Machine-learning estimates, not calculations

Compound & Theory & Remark & Work per unit area to separate the interface into two free surfaces [J m-2] \\
\hline
Fm-3m PbSe(100) on Pm-3m CsBr(110) & ML-predicted r²SCAN+rVV10 & - & 0.27 \\
MnPd(110)/BaCl$_{2}$(001) interface & ML-predicted r²SCAN+rVV10 & this method failed a lab check: work of separation & 0.59 \\
Nb$_{3}$Te$_{4}$(10-10)/BeSiN$_{2}$(100) interface & ML-predicted r²SCAN+rVV10 & this method failed a lab check: work of separation & 1.33 \\
La$_{2}$BiO$_{2}$(103)/GdNbO$_{4}$(010) interface & ML-predicted r²SCAN+rVV10 & this method failed a lab check: work of separation & 0.96 \\
NbPd$_{3}$(112)/Pd$_{2}$Si(11-21) interface & ML-predicted r²SCAN+rVV10 & - & 3.61 \\
Na(110)/Mo$_{3}$Ge(100) interface & ML-predicted r²SCAN+rVV10 & - & 1.61 \\
Ni$_{3}$Sn$_{4}$(20-1)/Pr$_{2}$O$_{2}$S(0001) interface & ML-predicted r²SCAN+rVV10 & this method failed a lab check: work of separation & 0.92 \\
NbAu$_{2}$(11-20)/LaAsTe(001) interface & ML-predicted r²SCAN+rVV10 & this method failed a lab check: work of separation & 1.94 \\